ML estimates for materials that may not exist

ML-r2SCAN+rVV10 run on NiSb(0001) [P6_3/mmc] grown on Ca3GeO(110) [Imma] (remark: this method failed a lab check) finished: work of separation = 2.21 J/m²
ML-r2SCAN+rVV10 run on WSe2(0001) [P6_3/mmc] grown on BeS(100) [F-43m], fit 2 (remark: this method failed a lab check) finished: work of separation = 0.35 J/m²
ML-r2SCAN+rVV10 run on Pm-3m LaSn3(100) on P63/mmc CuS(0001), fit 2 (remark: this method failed a lab check) finished: work of separation = 1.75 J/m²
ML-r2SCAN+rVV10 run on P63/mmc Mg(0001) on I41/amd Mg2NF(001), fit 2 (remark: this method failed a lab check) finished: work of separation = 0.67 J/m²
ML-r2SCAN+rVV10 run on I-42d CuBS2(101) on I4/mmm Ba2SnO4(001) (remark: this method failed a lab check) finished: work of separation = 0.79 J/m²
ML-r2SCAN+rVV10 run on Sr2ZnN2(110) [I4/mmm] grown on In4Te3(010) [Pnnm] (remark: this method failed a lab check) finished: work of separation = 0.63 J/m²
ML-r2SCAN+rVV10 run on CdZnTe2(112) [P-4m2] [zincblende (110)] grown on CaCN2(01-12) [R-3m] (remark: this method failed a lab check) finished: work of separation = 0.40 J/m²
ML-r2SCAN+rVV10 run on ThN(100) [Fm-3m] grown on AlF3(0001) [R-3c] (remark: this method failed a lab check) finished: work of separation = 1.47 J/m²
ML-r2SCAN+rVV10 run on I4/mmm Gd2BiO2(001) on Pna21 MgGeN2(100) (remark: this method failed a lab check) finished: work of separation = 2.65 J/m²
ML-r2SCAN+rVV10 run on Ni(100) [Fm-3m] grown on Cu2ZnSnS4(100) [I-4] (remark: this method failed a lab check) finished: work of separation = 2.62 J/m²
ML-r2SCAN+rVV10 run on Fd-3m ZnAl2O4(100) on P42/nmc ZrO2(001) (remark: this method failed a lab check) finished: work of separation = 2.84 J/m²
ML-r2SCAN+rVV10 run on Pm-3n Nb3Te(110) on R-3c AlF3(10-11) (remark: this method failed a lab check) finished: work of separation = 1.50 J/m²
ML-r2SCAN+rVV10 run on HfO2(010) [Pbca] grown on CdSe(11-20) [P6_3mc] (remark: this method failed a lab check) finished: work of separation = 0.79 J/m²
ML-r2SCAN+rVV10 run on SrTa2O6(001) [Pnma] grown on ZrO2(110) [Fm-3m] (remark: this method failed a lab check) finished: work of separation = 1.83 J/m²
ML-r2SCAN+rVV10 run on NdS(100) [Fm-3m] grown on Ta2Te3(20-1) [C2/m] (remark: this method failed a lab check) finished: work of separation = 1.03 J/m²
ML-r2SCAN+rVV10 run on P42/mnm Bi2MgO6(110) on Fm-3m NaI(100) (remark: this method failed a lab check) finished: work of separation = 0.82 J/m²
ML-r2SCAN+rVV10 run on Pnma Cr3C(001) on I-42d CuGaS2(110) (remark: this method failed a lab check) finished: work of separation = 3.01 J/m²
ML-r2SCAN+rVV10 run on La2O3(01-11) [P-3m1] grown on Si(111) [Fd-3m], fit 2 (remark: this method failed a lab check) finished: work of separation = 1.74 J/m²
ML-r2SCAN+rVV10 run on WSe2(0001) [P6_3/mmc] grown on LuMg(110) [Pm-3m] (remark: this method failed a lab check) finished: work of separation = 1.04 J/m²
ML-r2SCAN+rVV10 run on Ti2AlN(10-10) [P6_3/mmc] grown on Co2MnGa(100) [Fm-3m], fit 2 (remark: this method failed a lab check) finished: work of separation = 3.35 J/m²
ML-r2SCAN+rVV10 run on Nb(111) [Im-3m] grown on ZrCl2(0001) [R3m] (remark: this method failed a lab check) finished: work of separation = 0.66 J/m²
ML-r2SCAN+rVV10 run on P-3m1 SrMg2As2(10-11) on P42/mnm GeO2(110), fit 3 (remark: this method failed a lab check) finished: work of separation = 0.89 J/m²
ML-r2SCAN+rVV10 run on Bi2MoO6(100) [Pca2_1] grown on ZnSc2Se4(001) [I-4], fit 2 (remark: this method failed a lab check) finished: work of separation = 1.03 J/m²
ML-r2SCAN+rVV10 run on RbF(100) [Fm-3m] grown on LuNbO4(010) [C2/c] (remark: this method failed a lab check) finished: work of separation = 0.59 J/m²